ML estimates for possibly hypothetical materials:

1. In0.125Al0.3125Ga0.5625As/Zn0.75Mg0.25S0.5Se0.5, strained to Zn0.875Cd0.125Se (001): ML-HSE06 + SOC (remark: this method failed a lab check) conduction band offset E_c(Zn0.75Mg0.25S0.5Se0.5) − E_c(In0.125Al0.3125Ga0.5625As) 0.04 eV
2. Sr4P2O9 (P63/m), Ge on P's site: ML-HSE06 (remark: further charges may be stable) transition level ε(-/0) measured from the VBM 1.27 eV
3. Ti4Sn2CN (P-3m1): ML-r²SCAN E_f -0.97 eV atom⁻¹
4. Sn2GaZnV (P-1, triclinic): ML-r²SCAN B_0 79 GPa
5. Ti2Ta4Nb (P-1), (1-11) surface: an ML model of the study of adsorption in HSE06 (starting from r2SCAN's structures) CO adsorption energy (HSE06) -3.16 eV
6. R-3m RbTbS2(10-11) on Cm B4C(010): ML-r2SCAN+rVV10 (remark: this method failed a lab check) work of separation per unit area 1.35 J/m^2
7. CaSnO3/SrSnO3, strained to LaSc0.75In0.25O3 (001): an ML model of a dielectric-dependent hybrid + SOC (remark: this method failed a lab check) valence band offset E_v(CaSnO3) − E_v(SrSnO3) -0.05 eV
8. Re(0001) contact to ML SnSe: ML-r2SCAN+rVV10 unrelaxed work of separation W_sep 2.65 J/m^2
9. PtSnO4(010) surface (P21/c, monoclinic), from the bulk band edges: ML-HSE06 VBM depth below vacuum 8.20 eV
10. TaOs2 on AlGaSb2(001): ML-r²SCAN interface energy 1.10 J/m^2
11. Li2MgO2 (C2/m), (001) surface: ML-r²SCAN VBM depth below vacuum 4.12 eV
12. Sn5MnSr2Se3S6 (Cmc21, orthorhombic): ML-r2SCAN+rVV10 E_f -0.98 eV atom⁻¹